About these data: all values are estimated by a machine-learned model of the named method and are neither calculated nor measured. Some random noise has been added.

Estimated HSE06 | the Pt<sub>i</sub>–O<sub>Si</sub> complex in diamond cubic elemental silicon (Fd-3m) | binding energy E<sub>b</sub> (positive = bound) for neutral defects | about 2.3 eV
The entry for the vacancy-dopant cluster SbBV in diamond-cubic Ge (remark: all defects neutral) records the estimated HSE06 cumulative binding energy as 1.7 eV.
For the In3V complex in diamond cubic Si (Fd-3m) with an interstitial manganese atom attached, the attachment energy (one extra neutral interstitial joining a neutral cluster, positive if bound) at the estimated HSE06 level of theory is about 2.08 eV.
Evaluating the pair binding energy (isolated defects minus complex) for neutral defects for Hf on Si's site next to interstitial Hf in diamond cubic Si (Fd-3m) with estimated HSE06 gives 1.2 eV.
Result for a dopant-vacancy complex of composition ZnMg2V in diamond cubic Si (Fd-3m) (remark: all defects neutral), estimated HSE06 level, cumulative binding energy: 5.37 eV.
Density functional theory with estimated HSE06 puts the attachment energy (one extra neutral interstitial joining a neutral cluster, positive if bound) for the molybdenum interstitial held at a vacancy whose nearest neighbours include one Al in diamond cubic Si (Fd-3m) at 2.4 eV.
Method: estimated HSE06; property: capture energy (drop in energy on adding one neutral interstitial to the neutral cluster); structure: lithium at an interstitial site trapped by a vacant site bordered by one As in substitutional positions in diamond-cubic Ge (Fd-3m); value: 2.0 eV.
The value we adopt for the estimated HSE06 cumulative binding energy of the SeZn3V complex in elemental silicon (Si) (remark: all defects neutral) is 7.7 eV.
Estimated total binding energy (neutral cluster relative to all its separate neutral parts, positive if bound) for a complex of one vacancy and two Se and two N on adjoining lattice sites in Si (estimated HSE06): 10.6 eV.
Property: binding energy (positive if they attract) (between neutral defects); system: a complex of Sb on the Ge site and Br on the Ge site (Sb$_\text{Ge}$–Br$_\text{Ge}$) in zinc blende SiGe (an ordered alloy); estimated HSE06 value: 1.04 eV.
Applied to a complex of hydrogen in an interstitial position and substitutional chlorine (Hᵢ–Cl_Si) in silicon (Si), estimated HSE06 gives the complex binding energy (positive = bound) for neutral pair from neutral constituents as 1.8 eV.
Estimated HSE06 puts the binding energy for neutral defects (> 0 is attractive) for the lithium–fluorine complex (Liᵢ–F_Si) in diamond cubic silicon (Fd3̄m, cubic) at 1.7 eV.
Estimated HSE06 overall binding energy for the Sb3V complex in diamond-cubic Ge (Fd-3m) (remark: all defects neutral): 4.9 eV.
The association energy for neutral defects (energy released on pairing) obtained with estimated HSE06 for F on Ge's site next to interstitial Nb in zinc-blende SiGe (F-43m, an ordered alloy) is 2.54 eV.
Entry for the W$_{\mathrm{Ge}}$–F$_{\mathrm{Ge}}$ pair in zinc blende Si$_{0.5}$Ge$_{0.5}$ (No. 216, ordered mixed crystal): estimated HSE06 binding energy E$_{b}$ for neutral defects (energy cost of separating the pair) = about 1.3 eV.
For a vacancy whose nearest neighbours include one Sn and three N in diamond-cubic Ge, we find the estimated HSE06 overall cluster binding energy (all species neutral, positive when more stable than the fully separated parts) to be 5.33 eV.
